Task: estimate the ML-r2SCAN+rVV10 result for Al (001) bonded to LiTaO₃ (11−20) (lithium niobate structure) (remark: this method failed a lab check).
Answer: reversible work per unit area to separate the interface into two free surfaces 1.26 J/m^2

Task: estimate the ML-DFT-r2SCAN result for Ta₄Mn₂Ga₅B₃ (P6₃mc).
Answer: shear modulus G 112 GPa

Task: estimate the ML-DFT-HSE06 result for La₃₆CrMo₅O₇₂ (P-1).
Answer: estimated energy band gap 2.32 eV

Task: estimate the ML-DFT-r2SCAN result for Hg/Ag site exchange in Ag₃HgAl₂ (P-6m2) (charge: 0).
Answer: formation energy of a pair of neighbouring anti-site defects 0.05 eV

Task: estimate the ML-r2SCAN+rVV10 result for monolayer phosphorene on NbS2.
Answer: work of adhesion W_adh for rigid separation 0.36 J/m^2

Task: estimate the ML-DFT-r2SCAN result for Be3Mo on amorphous Al2O3 with 7 O/nm² between them (remark: a learned potential made the glass; this method failed a lab check).
Answer: effective metal work function 4.07 eV

Q: What does ML-r2SCAN+rVV10 with HSE06 band edges give for cubic CdS (111)A with a monoclinic In₂Ge₂O₇ (110) overlayer?
A: The band offset VBM(In₂Ge₂O₇) − VBM(CdS) is -2.01 eV.

Task: estimate the ML-r2SCAN+U result for CoPd₃O₆ (Cmmm).
Answer: shear modulus G 69 GPa